Estimated by a model fitted to DFT

* orthorhombic Bi2Al4O9(100)/cubic K2Te(110) junction: ML-estimated r2SCAN+rVV10 ideal work of separation 0.82 J/m²
* cubic LuPd(111)/monoclinic Sc2Si2O7(010) junction: ML-estimated r2SCAN+rVV10 (remark: this method failed a lab check: work of separation) ideal work of separation 2.1 J/m²
* hexagonal Pt2Si3(0001)/cubic Pb(100) junction: ML-estimated r2SCAN+rVV10 ideal work of separation 1.56 J/m²
* cubic Ge(110)/cubic ErAuSn(110) junction: ML-estimated r2SCAN+rVV10 ideal work of separation 1.97 J/m²
* P-3m1 La2O3(0001) on Immm LiC(101): ML-estimated r2SCAN+rVV10 ideal work of separation 0.61 J/m²
* cubic ErMg(110)/cubic LuRh2(110) junction: ML-estimated r2SCAN+rVV10 ideal work of separation 3.65 J/m²
* Pa-3 PdAs2(111) on Pm-3m TiRu(111): ML-estimated r2SCAN+rVV10 ideal work of separation 4.24 J/m²
* cubic TiTc(111)/cubic PdAs2(111) junction: ML-estimated r2SCAN+rVV10 ideal work of separation 4.7 J/m²
* P4/nmm InBi(001) on I4/mcm Ta5Si3(211): ML-estimated r2SCAN+rVV10 ideal work of separation 2 J/m²
* monoclinic CuAl(11-2)/tetragonal CdZnTe2(100) [zincblende (110)] junction: ML-estimated r2SCAN+rVV10 (remark: this method failed a lab check: work of separation) ideal work of separation 1.02 J/m²
* cubic PbTiO3(100)/tetragonal Cu2HgSiTe4(001) junction: ML-estimated r2SCAN+rVV10 ideal work of separation 0.71 J/m²
* tetragonal TaO2(100)/tetragonal AgGaTe2(101) junction: ML-estimated r2SCAN+rVV10 (remark: this method failed a lab check: work of separation) ideal work of separation 0.43 J/m²